Surrogate-model predictions

Au(001) deposited on Li2CO3(001) by estimated r2SCAN+rVV10 (remark: this method failed a lab check: a work of adhesion's change between two substrates) => work of separation 0.45 J/m²
film of Sb(01-15) [R-3m] on ZrSi(001) [Cmcm] by estimated r2SCAN+rVV10 => work of separation 1.46 J/m²
film of Ta2C(0001) [P-3m1] on GdTaO4(010) [P2/c] by estimated r2SCAN+rVV10 (remark: this method failed a lab check: work of separation) => work of separation 1.83 J/m²
film of Cu3Al(001) [Pmmn] on La2O2S(0001) [P-3m1] by estimated r2SCAN+rVV10 (remark: this method failed a lab check: work of separation) => work of separation 0.94 J/m²
film of YB12(100) [Fm-3m] on SrN2O6(100) [Pa-3] by estimated r2SCAN+rVV10 (remark: this method failed a lab check: work of separation) => work of separation 1.63 J/m²
P6/mmm La10Si8O3(10-10) on Fm-3m HfN(100) by estimated r2SCAN+rVV10 => work of separation 1.61 J/m²
Pt3Sn(111) deposited on RuB2(210) by estimated r2SCAN+rVV10 (remark: this method has passed no lab check, and failed one on pairs that react) => work of separation 3.25 J/m²
film of Yb(111) [Fm-3m] on TiRu(100) [Pm-3m] by estimated r2SCAN+rVV10 => work of separation 3.02 J/m²
P213 RhSi(110) on P-62m Pt2Ge(10-10) by estimated r2SCAN+rVV10 => work of separation 3.11 J/m²
Immm CsS(011) on F-43m ZnS(110) by estimated r2SCAN+rVV10 => work of separation 0.25 J/m²
I4/mmm TiAl3(001) on Pnma Co2Si(001) by estimated r2SCAN+rVV10 => work of separation 4.06 J/m²
film of Ti5Te4(100) [I4/m] on ZrRu(100) [Pm-3m] by estimated r2SCAN+rVV10 => work of separation 2.61 J/m²